tetragonal Cu2SbSe4 (P-42m) was studied in ML-r²SCAN, where its cohesive energy equals 3.08 eV/atom.
monoclinic HgTl4I2Br2 (C2/m) was studied in ML-r2SCAN+rVV10, where its cohesive energy equals 2.39 eV/atom.
triclinic Ca2PbTiO6 (P1) was studied in ML-r²SCAN, where its cohesive energy equals 5.47 eV/atom.
monoclinic FeNSeO7 (P2_1) was studied in ML-r2SCAN+rVV10, where its cohesive energy equals 4.07 eV/atom.
Within ML-r²SCAN, tetragonal FeNiTiCu (I-4m2) is found to have a cohesive energy of 4.58 eV/atom.
La3SnTe2 (P-3m1) was studied in ML-r2SCAN+rVV10, where its cohesive energy equals 5.10 eV/atom.
Within ML-r²SCAN, rhombohedral IrNb3(PO4)6 (R3) is found to have a cohesive energy of 5.83 eV/atom.
Within ML-r²SCAN, rhombohedral Ca2FeNi9 (R-3m) is found to have a cohesive energy of 4.27 eV/atom.
Within ML-r²SCAN, orthorhombic Sc5TiGa2 (Amm2) is found to have a cohesive energy of 4.18 eV/atom.
triclinic UPS4 (P-1) was studied in ML-r2SCAN+rVV10, where its cohesive energy equals 4.63 eV/atom.
tetragonal Ba2Pd3Ge4Si (P-4m2) was studied in ML-r²SCAN, where its cohesive energy equals 4.25 eV/atom.
Within ML-r²SCAN, Sr2Cu4AuAs3 (P-4m2) is found to have a cohesive energy of 3.68 eV/atom.